glassy GeSbTeSe (atomic ratio Ge:Sb:Te:Se = 6:23:31:40)
functional: ML-r2SCAN with HSE06's shift
remark: a learned potential made the glass; this method failed a lab check
estimated Tauc gap energy E$_{T}$: 0.9 eV

triclinic BiNbO$_{4}$ (P$\bar{1}$, no. 2), Mg$_{i}$ defect
functional: an ML model of the study of a defect (r2SCAN, against HSE06's band edges, with one trapped carrier's self-interaction removed)
remark: further charges may be stable
energy of formation of the defect with the Fermi energy at the gap centre, in the growth limit that favours it: 1.1 eV

Ca3MgNi (C2/m)
functional: ML-DFT-r2SCAN
heat of formation: 0.0 eV per atom

Na5PuO6 (C2/m)
functional: ML-r2SCAN+U
rigidity modulus: 38 GPa

glassy Hf–Ba–O–N (31.3 at.% Hf, 6.9 at.% Ba, 46.3 at.% O and 15.4 at.% N)
functional: ML-r2SCAN+rVV10
remark: a learned potential made the glass
Young's modulus: 117 GPa

trigonal HfSnSe$_{4}$ (P$\bar{3}$m1, no. 164)
functional: ML-HSE06+D3
estimated energy band gap: 0.7 eV

monoclinic GdSbCl$_{6}$ (C2, no. 5), (001) surface plane
functional: ML-r2SCAN+rVV10
valence band maximum below the vacuum level: 7.5 eV

orthorhombic MnPt$_{2}$O$_{6}$ (Pnnm, no. 58)
functional: ML-r2SCAN+U
electron effective mass: 1.3 m_0

orthorhombic HgCdS$_{2}$ (Pmn2$_{1}$, no. 31), Al$_{Cd}$ defect
functional: ML-r2SCAN with HSE06 band edges
remark: further charges may be stable
E(+/0) - E$_{VBM}$: 1.2 eV

triclinic Fe$_{4}$Zr$_{3}$O$_{12}$ (P$\bar{1}$, no. 2)
functional: ML-DFT-r2SCAN
high-frequency dielectric constant: 5.9

orthorhombic MgPa$_{6}$Cd$_{2}$O$_{18}$ (Pnnm, no. 58)
functional: ML-DFT-HSE06
static dielectric constant κ: 24

tetragonal Mg$_{2}$NbSb (P4/mmm, no. 123), (001) surface plane
functional: ML-DFT-r2SCAN
WF: 4.1 eV